All results below come from a machine-learned surrogate that estimates what the named method would give; none is a calculation or measurement. Some random noise has been added.

Entry for a Sb–O defect pair (Sb(Si)–O(Ge)) in zinc blende Si0.5Ge0.5 (No. 216, ordered arrangement of the alloy atoms): ML-estimated HSE pairing energy for neutral defects (positive if bound) = 1.55 eV.
Modelling the selenium–selenium complex (Se<sub>Ge</sub>–Se<sub>Ge</sub>) in diamond-cubic Ge (Fd-3m) with ML-estimated HSE, one finds that the binding energy E<sub>b</sub> (neutral pair from neutral constituents, > 0 is attractive) is 1.60 eV.
Method: ML-estimated HSE; property: binding energy of the complex (neutral defects, isolated defects minus complex); structure: a La-on-Si substitution next to a H interstitial defect in zinc-blende Si0.5Ge0.5 (ordered alloy); value: 2.1 eV.
The ML-estimated HSE binding energy (positive if they attract) (between neutral defects) for Mg on Si's site next to interstitial Hf in zinc-blende SiGe (F-43m, an ordered alloy) is about 2.3 eV.
In this work, the complex binding energy (positive means attraction) for neutral pair from neutral constituents for interstitial Fe next to interstitial Pt in diamond-cubic Ge (Fd-3m) at the ML-estimated HSE level is 1.3 eV.
The value we adopt for the ML-estimated HSE overall cluster binding energy (all species neutral, positive when more stable than the fully separated parts) of a vacancy with two Sb and two Se on neighbouring lattice sites in Si (elemental silicon) is 8.73 eV.
ML-estimated HSE | Cl on Ge's site next to W on Ge's site in diamond-cubic Ge (Fd-3m) | pair binding energy (positive = bound) for neutral defects | about 1.9 eV
For the binding energy (positive if they attract) (between neutral defects) of a Fᵢ-Nb(Ge) pair in diamond-cubic germanium (Fd3̄m, #227), ML-estimated HSE yields about 1.98 eV.
What does ML-estimated HSE give for the binding energy (positive if they attract) (between neutral defects) of Ni at a substitutional site next to S at an interstitial site in silicon? 1.3 eV.
For a manganese–lithium defect pair (Mn_Si–Li_i) in diamond cubic Si (No. 227), the binding energy (energy cost of separating the pair) for neutral defects expected from ML-estimated HSE is about 1.6 eV.
